Machine-learning estimates, not calculations

Crystal & Theory & Remark & Ideal work of separation [J/m^2] \\
\hline
PdCoO$_{2}$(01$\bar{1}$2)/MgPSe$_{3}$(0001) interface & estimated r2SCAN+rVV10 & this method failed a lab check: work of separation & 0.59 \\
NiSi(011)/Hf$_{3}$Te$_{2}$(001) interface & estimated r2SCAN+rVV10 & - & 0.68 \\
YZn(100)/Ag$_{3}$Sn(100) interface & estimated r2SCAN+rVV10 & - & 2.29 \\
P213 RhSi(110) on F-43m GaN(110) & estimated r2SCAN+rVV10 & this method failed a lab check: work of separation & 2.87 \\
P63/mmc NbSe2(0001) on 6H SiC(0001)B & estimated r2SCAN+rVV10 & this method failed a lab check: work of separation & 1.09 \\
Pm(0001)/LaMg(110) interface & estimated r2SCAN+rVV10 & - & 1.86 \\
Fm-3m Pt(111) on Pm-3n Nb3Sn(100) & estimated r2SCAN+rVV10 & - & 5.03 \\
TiSe$_{2}$(0001)/BaF$_{2}$(110) interface & estimated r2SCAN+rVV10 & this method failed a lab check: work of separation & 0.25 \\